Machine-learning estimates, not calculations

surrogate hybrid DFT (HSE06) gives La on Zn's site next to interstitial Fe in wurtzite ZnO (P63mc) (remark: shallow levels aren't counted) a (+3/+2) defect level above the top of the valence band of 0.79 eV.

ML-predicted hybrid DFT (HSE06) gives a pair made of Sr substituting for Zr and Ba substituting for Zr in monoclinic zirconium oxide (remark: shallow levels aren't counted) a (0/-2) defect level above the top of the valence band of 1.59 eV.

ML-predicted hybrid DFT (HSE06) gives a pair made of interstitial O and Nb substituting for Hf in polar orthorhombic hafnium dioxide (Pca21) (remark: shallow levels aren't counted) a (-4/-7) defect level above the top of the valence band of 5.92 eV.

ML-predicted hybrid DFT (HSE06) gives a pair made of La substituting for Si and Ge substituting for Si in beta-trisilicon tetranitride (remark: shallow levels aren't counted) a (+1/0) defect level above the top of the valence band of 0.59 eV.